Surrogate-model predictions

hexagonal palladium silicide (11-21)/hexagonal SrAg5(10-10) interface | surrogate r²SCAN+rVV10 | work of interfacial separation 2.29 J/m²
rhombohedral iridium trifluoride (10-11)/cubic germanium(111) interface | surrogate r²SCAN+rVV10 | work of interfacial separation 2.17 J/m²
P6/mmm ScB2(0001) on Fm-3m Rb2TeCl6(111) | surrogate r²SCAN+rVV10 (remark: this method failed a lab check: work of separation) | work of interfacial separation 2.72 J/m²
Pm-3m NbIr3(100) on Pnma CsPbBr3(010) | surrogate r²SCAN+rVV10 (remark: this method failed a lab check: work of separation) | work of interfacial separation 1.65 J/m²
P42/mnm MgH2(100) on P3121 Te(10-10) | surrogate r²SCAN+rVV10 | work of interfacial separation 0.28 J/m²
tetragonal FeNi(001)/cubic rubidium fluoride (100) interface | surrogate r²SCAN+rVV10 (remark: this method failed a lab check: work of separation) | work of interfacial separation 0.44 J/m²
P4/nmm TaMoN(001) on I4/mmm Sr2TiO4(001) | surrogate r²SCAN+rVV10 (remark: this method failed a lab check: work of separation) | work of interfacial separation 0.97 J/m²
Pmmn CuTe(001) on P42/mnm MnF2(100) | surrogate r²SCAN+rVV10 (remark: this method failed a lab check: work of separation) | work of interfacial separation 0.24 J/m²
hexagonal ThIr5(0001)/trigonal lanthanum oxide (0001) interface | surrogate r²SCAN+rVV10 (remark: this method failed a lab check: work of separation) | work of interfacial separation 1.47 J/m²
Imm2 Cu2SnTe3(010) on I4/mcm Co2B(211) | surrogate r²SCAN+rVV10 | work of interfacial separation 1.81 J/m²
hexagonal beryllium(0001)/cubic SiC2N4(111) interface | surrogate r²SCAN+rVV10 (remark: this method failed a lab check: work of separation) | work of interfacial separation 1.16 J/m²
orthorhombic copper germanium telluride (010)/cubic germanium telluride (110) interface | surrogate r²SCAN+rVV10 (remark: this method failed a lab check: work of separation) | work of interfacial separation 0.68 J/m²
Fm-3m Mg2Si(110) on Pa-3 ZnSe2(110) | surrogate r²SCAN+rVV10 | work of interfacial separation 1.64 J/m²
trigonal Zr5Te6(10-11)/cubic SnF3(100) interface | surrogate r²SCAN+rVV10 (remark: this method failed a lab check: work of separation) | work of interfacial separation 0.51 J/m²
orthorhombic BiTi8O7(010)/rhombohedral Bi3Se4(0001) interface | surrogate r²SCAN+rVV10 | work of interfacial separation 0.72 J/m²
I4/m Ti5Te4(110) on P-3m1 SrMg2Sb2(10-11) | surrogate r²SCAN+rVV10 (remark: this method failed a lab check: work of separation) | work of interfacial separation 0.52 J/m²
I4/mmm NbPd3(112) on P42/mnm TaO2(100) | surrogate r²SCAN+rVV10 | work of interfacial separation 2.14 J/m²
cubic PdCu3(100)/rhombohedral chromia(0001) interface | surrogate r²SCAN+rVV10 (remark: this method failed a lab check: work of separation) | work of interfacial separation 1.87 J/m²
silver(001)–anti-CdI2-structured diniobium carbide (01−12) interface | surrogate r²SCAN+rVV10 (remark: this method has passed no lab check, and failed one on pairs that react) | work of separation (WoS) 2.34 J/m²
cubic PtIn2(111)/trigonal Co2AlSi2(0001) interface | surrogate r²SCAN+rVV10 | work of interfacial separation 1.72 J/m²
P63/mmc Mg(0001) on Pbca ZnAs(010) | surrogate r²SCAN+rVV10 (remark: this method failed a lab check: work of separation) | work of interfacial separation 1.25 J/m²
Fm-3m HfN(100) on R-3m RbHoSe2(10-14) | surrogate r²SCAN+rVV10 (remark: this method failed a lab check: work of separation) | work of interfacial separation 1.01 J/m²
orthorhombic CaAg(001)/hexagonal Ti2GaN(0001) interface | surrogate r²SCAN+rVV10 | work of interfacial separation 2.39 J/m²
tetragonal tantalum phosphide (001)/tetragonal Gd2BiO2(103) interface | surrogate r²SCAN+rVV10 | work of interfacial separation 3.1 J/m²
cubic YZn(110)/monoclinic tantalum pentoxide (100) interface | surrogate r²SCAN+rVV10 (remark: this method failed a lab check: work of separation) | work of interfacial separation 1.77 J/m²
silver(111)–ζ-Fe2N-structured divanadium carbide (111) interface | surrogate r²SCAN+rVV10 (remark: this method has passed no lab check, and failed one on pairs that react) | work of separation (WoS) 2.39 J/m²
hexagonal titanium diboride (0001)/cubic gadolinium antimonide (100) interface | surrogate r²SCAN+rVV10 | work of interfacial separation 2.87 J/m²
tetragonal Nb5Se4(110)/cubic YbPd(110) interface | surrogate r²SCAN+rVV10 | work of interfacial separation 1.44 J/m²
cubic Ni3Ge(111)/cubic titanium carbide (100) interface | surrogate r²SCAN+rVV10 | work of interfacial separation 2.83 J/m²
tetragonal titanium trialuminide (112)/hexagonal lutetium(10-10) interface | surrogate r²SCAN+rVV10 | work of interfacial separation 2.78 J/m²
monoclinic AlWO4(20-1)/cubic niobium iron antimonide (110) interface | surrogate r²SCAN+rVV10 | work of interfacial separation 1.05 J/m²
Fm-3m NdSe(100) on I41/amd TaBO4(110) | surrogate r²SCAN+rVV10 (remark: this method failed a lab check: work of separation) | work of interfacial separation 1.24 J/m²